Surrogate-model predictions

{"formula": "TiO2", "case": "Y_Ti-V_Ti pair with charge -5, anatase", "xc": "estimated r2SCAN", "migration barrier [eV]": 2.25}
{"formula": "sinoite (Si2N2O)", "case": "O on the N sublattice paired with the O interstitial at nearest-neighbour distance", "xc": "ML-HSE06", "neutral complex dissociation energy [eV]": 4.18}
{"formula": "monoclinic HfO2", "case": "beryllium at a hafnium site next to a vacant oxygen site", "xc": "surrogate HSE06", "charge-conserving binding energy for Be_Hf(0) + v_O(+2) → Be_Hf–v_O(+2) [eV]": 1.67}
{"formula": "hexagonal GaN", "case": "Hf_Ga-Sc_Ga pair", "xc": "estimated HSE06", "neutral complex dissociation energy [eV]": 0.1}
{"formula": "monoclinic ZrO2", "case": "Mo-on-Zr substitution and P on the Zr sublattice side by side", "xc": "ML-HSE06", "remark": "shallow levels aren't counted", "ε(-2/-3) measured down from the conduction band edge [eV]": 0.26}
{"formula": "β-Ga2O3", "case": "C in interstitial configuration carrying total charge -2", "xc": "surrogate r2SCAN", "rate-limiting migration barrier [eV]": 1.53}
{"formula": "α-Al2O3", "case": "first-neighbour pair formed by Hf at a site normally held by Al and one Cu atom in an interstitial position", "xc": "ML-estimated HSE06", "remark": "shallow levels aren't counted", "E_C − ε(+3/+2) [eV]": 5.96}
{"formula": "bulk hexagonal BN", "case": "substitutional Ca on the B sublattice next to Zr at a B site", "xc": "ML-HSE06", "remark": "shallow levels aren't counted", "E(-1/-2) − E_VBM [eV]": 5.12}